Surrogate-model predictions

1. orthorhombic Ru₂Si(001)/tetragonal Zr₃GeO₈(101): estimated r2SCAN+rVV10 (remark: this method failed a lab check: work of separation) separation work 1.76 J m-2
2. Pbam Ru5Si3(110) on Pnma BaCu2Se2(100): estimated r2SCAN+rVV10 (remark: this method failed a lab check: work of separation) separation work 2.66 J m-2
3. hexagonal TaB₂(101̄2)/tetragonal AgGaSe₂(101): estimated r2SCAN+rVV10 (remark: this method failed a lab check: work of separation) separation work 2.42 J m-2
4. tetragonal Hf₃Si₂(100)/orthorhombic Co₂Si(001): estimated r2SCAN+rVV10 separation work 4.69 J m-2
5. α-Ti₃AlC₂(0001)/fcc Th(111): estimated r2SCAN+rVV10 separation work 2.97 J m-2
6. ε-Cu₁₅Si₄(100)/cubic MgAu(100): estimated r2SCAN+rVV10 separation work 2.44 J m-2
7. orthorhombic Ag₃Sn(100)/rhombohedral InF₃(0001): estimated r2SCAN+rVV10 (remark: this method failed a lab check: work of separation) separation work 0.52 J m-2
8. P63/mmc Ho(0001) on I4/mcm Ni2B(101): estimated r2SCAN+rVV10 separation work 4.18 J m-2
9. monoclinic Pt₆Si₅(001)/cubic SrO(100): estimated r2SCAN+rVV10 (remark: this method failed a lab check: work of separation) separation work 1.49 J m-2
10. α-V₃S(110)/tetragonal InBi(001): estimated r2SCAN+rVV10 separation work 1.24 J m-2
11. cubic C(111)/orthorhombic Ag₂SO₄(001): estimated r2SCAN+rVV10 separation work 1.54 J m-2
12. Al(111) in contact with N-terminated Ta₂N(0001): estimated r2SCAN+rVV10 (remark: this method has passed no lab check, and failed one on pairs that react) ideal work of separation (W_sep) 2.11 J m-2
13. cubic Ir(100)/rhombohedral BaSnF₆(101̄0): estimated r2SCAN+rVV10 (remark: this method failed a lab check: work of separation) separation work 0.42 J m-2
14. orthorhombic NiGe(011)/rhombohedral KErTe₂(101̄1): estimated r2SCAN+rVV10 (remark: this method failed a lab check: work of separation) separation work 0.69 J m-2
15. cubic Ir(111)/cubic Li₂Te(111): estimated r2SCAN+rVV10 (remark: this method failed a lab check: work of separation) separation work 1.19 J m-2
16. Fm-3m Co2FeAl(110) on P-6m2 TaN(10-10): estimated r2SCAN+rVV10 separation work 2.61 J m-2
17. trigonal CaMg₂Bi₂(0001)/hexagonal BaAgSb(0001): estimated r2SCAN+rVV10 separation work 0.87 J m-2
18. tetragonal Mn₂Au(001)/anti-ThCr2Si2-type Gd₂BiO₂(103): estimated r2SCAN+rVV10 separation work 2.13 J m-2
19. trigonal Ti₂O(011̄1)/orthorhombic PtSi(100): estimated r2SCAN+rVV10 separation work 3.45 J m-2
20. MAX-phase Ti₂AlN(0001)/monoclinic BiVO₄(111̄): estimated r2SCAN+rVV10 (remark: this method failed a lab check: work of separation) separation work 3.95 J m-2
21. Pnma Co2Si(001) on P63/mmc AuSn(0001): estimated r2SCAN+rVV10 separation work 2.83 J m-2
22. P6/mmm FeSn(0001) on Fd-3m Si(111): estimated r2SCAN+rVV10 (remark: this method failed a lab check: work of separation) separation work 2.41 J m-2
23. hexagonal ZrNi₃(0001)/rutile RuO₂(101): estimated r2SCAN+rVV10 separation work 3.62 J m-2
24. F-43m ErAuSn(110) on Pbam Ca2SnO4(101): estimated r2SCAN+rVV10 separation work 1.73 J m-2